Surrogate-model predictions

compound	space group	case	functional	binding energy (positive if they attract) (between neutral defects) [eV]
4H-CSi	#186	W atom occupying a Si lattice site neighboring a Zn atom occupying a C lattice site	ML-estimated HSE	3.59